Machine-learning estimates for possibly hypothetical materials

We ran ML-r²SCAN on tetragonal V9Nb4C5 [I4/mmm] and found that its L* is 79.0.
We ran ML-r²SCAN on cubic Ga2RhRu [Fm-3m] and found that its L* is 72.0.
We ran ML-r²SCAN on Y7Ti28Cr7Ge15 [P42/mnm] and found that its L* is 76.9.
When orthorhombic SnAgTm [Cmcm] is calculated with ML-r²SCAN, the L* is 77.2.
We ran ML-r²SCAN on tetragonal AuPdZr4 [P4/mmm] and found that its L* is 81.7.
We ran ML-r²SCAN on tetragonal IrMo2Hf2 [I4/mmm] and found that its L* is 79.8.
We ran ML-r²SCAN on rhombohedral Sc5O4 [R-3m] and found that its L* is 86.2.
When Y4BaGa3 [P4/mmm] is calculated with ML-r²SCAN, the L* is 79.0.